Estimates from a network trained on simulations for materials that may not exist

When a substitutional Cs impurity at the S site (CsS) in Ca5 S4 Se1 in C2/m is calculated with ML-r2SCAN with HSE06 band edges (remark: further charges may be stable), the acceptor ionization energy (−/0) is 2.80 eV.